Estimates, from a fitted model

Columns: ML-estimated average atomic volume [Å³]; ML-estimated thermal conductivity κ [W/m·K]; ML-estimated incompressibility [GPa]; ML-estimated melting point [K]
ZrCd intermetallic = 21.5 29.4 89 1432
manganese cobalt silicide MnCo2Si2 = 11.94 17.2 181 1611
C5ClH5MoNO4 = 11.72 2.20 14.6 544
potassium niobium chloride K2NbCl6 = 27.2 0.80 14.8 861
Rb6P12Se23 = 28.9 1.05 14.0 652
TbFe3C = 13.05 6.4 153 1672
NiYCaSbO6 = 11.90 3.15 157 2115
CuCr2Eu2H4O12 = 11.70 2.04 56 936
Ba5B3O9Br = 17.30 1.52 61 1654
TiSmAsO6 = 12.30 3.54 140 1692
samarium erbium sulfide SmErS3 = 22.5 1.37 81 1841
Cs3Bi0.1Sb1.9Cl9 = 33.2 0.365 13.5 886
Si7PH10NO5 = 13.58 2.70 15.4 563
CoSr2As2O8 = 14.46 2.07 80 1596
CeSi3 = 18.33 18.0 93 1719
potassium rubidium sulfide KRbS = 34.2 1.58 20.4 1046
praseodymium palladium oxide PrPd5O8 = 11.81 4.34 192 1553
F21In3P3Y = 16.25 1.50 13.8 502
Ge0.86Sn0.14Sb6Te10 = 31.4 0.77 34.9 796
Na3SCl = 22.7 2.80 27.9 1141
strontium copper oxide SrCuO = 17.50 2.62 77 1577
potassium gold tungsten oxide KAuW2O8 = 14.20 2.17 66 1116
CsErO2 = 18.17 2.08 88 2010
CsCoBi intermetallic = 36.7 1.44 16.5 859
Ca5Pd4 intermetallic = 24.1 46.2 53 1117
InSbF4 = 16.80 1.28 32.3 708
Na3Sb0.95Sc0.05S3 = 23.7 0.99 24.1 893
YSe12Cu3Fe4 = 19.79 1.84 64 1081
ordered Al0.5In0.5Sb = 31.2 7.0 52 953
DySeC4O7N2F5 = 14.77 1.38 17.5 531
palladium ruthenium fluoride PdRuF6 = 13.39 3.28 25.7 748
Cs1.8Li0.2NaFe3F12 = 15.60 1.78 38.7 952